Output of a DFT surrogate for real and hypothetical materials (not calculations)

BiAlO$_{3}$/KNbO$_{3}$ heterojunction on Na$_{0.5}$Ag$_{0.5}$SbO$_{3}$(001) by an ML model of a dielectric-dependent hybrid + spin-orbit coupling (remark: this method failed a lab check) -> VBM of BiAlO$_{3}$ relative to KNbO$_{3}$ 0.62 eV
Sr$_{0.5}$Pb$_{0.5}$Zr$_{0.75}$Ti$_{0.25}$O$_{3}$/SrGeO$_{3}$ heterojunction on Ba$_{0.5}$Sr$_{0.5}$ZrO$_{3}$(001) by an ML model of a dielectric-dependent hybrid + spin-orbit coupling (remark: this method failed a lab check) -> VBM of Sr$_{0.5}$Pb$_{0.5}$Zr$_{0.75}$Ti$_{0.25}$O$_{3}$ relative to SrGeO$_{3}$ 0.44 eV
β-Al0.75Ga1.25O3/β-In0.5Ga1.5O3 on β-Ga2O3(010) by an ML model of a dielectric-dependent hybrid + spin-orbit coupling (remark: this method failed a lab check) -> VBM of β-Al$_{0.75}$Ga$_{1.25}$O$_{3}$ relative to β-In$_{0.5}$Ga$_{1.5}$O$_{3}$ -0.02 eV
CaHfO$_{3}$/Na$_{0.5}$K$_{0.5}$NbO$_{3}$ heterojunction on La$_{0.5}$Y$_{0.5}$Al$_{0.25}$Lu$_{0.75}$O$_{3}$(001) by an ML model of a dielectric-dependent hybrid + spin-orbit coupling (remark: this method failed a lab check) -> VBM of CaHfO$_{3}$ relative to K$_{0.5}$Na$_{0.5}$NbO$_{3}$ -0.54 eV